## Hf8 Se14 Te6 Zr7 (C2/m)
ML-HSE06 results
predicted energy gap: 0.0 eV

## (0001)-oriented N1 Sn1 Ta1 Ti1 surface (P-3m1)
ML-PBEsol results
vacuum work function: 5.0 eV

## AgGaTe2 (silver gallium telluride) (R3m), (11-20)-oriented surface
ML-r2SCAN+rVV10 results
surface formation energy: 0.3 J m⁻²

## Hf1 S3 Tl2 (P2_1/m), nitrogen substituting for sulfur
ML-r2SCAN+rVV10 with HSE06 band edges results
remark: further charges may be stable
(+/0) defect level above the top of the valence band: 0.0 eV

## O10 Si2 Sn1 Sr2 Ti1 (P-1), oxygen vacancy, at the chemical potential limit most favorable to the defect
ML-r2SCAN with HSE06 band edges results
remark: further charges may be stable
E_form (EF at midgap): 0.5 eV

## amorphous Ti0.7Sr0.3O2 on monolayer MoSe2
ML-r2SCAN with hybrid band edges results
remark: a learned potential made the glass; this method failed a lab check
ΔEc (Ti0.7Sr0.3O2 relative to MoSe2): 1.2 eV

## Ag1 Cu3 Ga4 La2 (P-4m2)
ML-r2SCAN results
G-modulus: 37 GPa

## Au2 Na1 Ni2 Pd6 Y1 (P6/mmm)
ML-r2SCAN results
formation enthalpy: -0.3 eV/atom

## (211)-oriented La2 Pb1 surface (Fm-3m)
ML-r2SCAN results
surface formation energy: 0.8 J m⁻²

## Ca1 F1 La1 O2 (Pnma)
ML-HSE06 results
formation enthalpy: -3.5 eV/atom

## a-As–Te (37 at.% As and 63 at.% Te)
an ML model of a learned potential results
mass density (ρ): 5.5 g/cm^3

## C3 P4 Sc1 (P3m1)
ML-r2SCAN+rVV10 results
predicted energy gap: 0.0 eV

## Gd3 Hg2 O8 Y1 (Ama2)
ML-r2SCAN+U results
predicted energy gap: 2.0 eV

## Zr3Y deposited on a-Al2O3, with 7 interfacial O atoms per nm²
ML-r2SCAN results
remark: a learned potential made the glass
work of adhesion Wad for rigid separation: 2.7 J m⁻²

## Sr6CuAg5 (Cmmm)
ML-r2SCAN results
predicted energy gap: 0.0 eV

## Fr3 Ga3 O24 S4 Te2 (P2_1/c)
ML-r2SCAN results
remark: without LO-TO splitting
highest optical phonon frequency at Γ: 1227 cm-1